Estimated by a model fitted to DFT

cubic Ti2C(100) on cubic TiN(100); surrogate r2SCAN+rVV10; work of separation W_sep: 4.46 J m⁻²
orthorhombic Nb2B3(010) on cubic SrO(100); surrogate r2SCAN+rVV10 (remark: this method failed a lab check: work of separation); work of separation W_sep: 0.87 J m⁻²
cubic YPt3(111) on cubic CeO2(111); surrogate r2SCAN+rVV10 (remark: this method failed a lab check: work of separation); work of separation W_sep: 1.56 J m⁻²
hexagonal Mg(10-11) on monoclinic SrBi2O4(100); surrogate r2SCAN+rVV10 (remark: this method failed a lab check: work of separation); work of separation W_sep: 0.43 J m⁻²
tetragonal MnPt(110) on hexagonal La(0001); surrogate r2SCAN+rVV10; work of separation W_sep: 3.07 J m⁻²
I41md NbAs(001) on R-3 BaSnF6(01-12); surrogate r2SCAN+rVV10 (remark: this method failed a lab check: work of separation); work of separation W_sep: 2.3 J m⁻²
P-3m1 TiTe2(0001) on Fm-3m LaSb(100); surrogate r2SCAN+rVV10; work of separation W_sep: 0.61 J m⁻²
tetragonal AgAlTe2(110) on hexagonal WSe2(0001); surrogate r2SCAN+rVV10; work of separation W_sep: 0.21 J m⁻²
hexagonal Ho(0001) on tetragonal MgF2(110); surrogate r2SCAN+rVV10 (remark: this method failed a lab check: work of separation); work of separation W_sep: 1.04 J m⁻²
orthorhombic Cr3C2(100) on tetragonal BaTiO3(100); surrogate r2SCAN+rVV10 (remark: this method failed a lab check: work of separation); work of separation W_sep: 3.05 J m⁻²
Fm-3m LaTe(100) on Pn-3m Ag2O(110); surrogate r2SCAN+rVV10 (remark: this method failed a lab check: work of separation); work of separation W_sep: 3.18 J m⁻²
trigonal Sm2O2S(01-11) on hexagonal ZnO(11-20); surrogate r2SCAN+rVV10; work of separation W_sep: 1.29 J m⁻²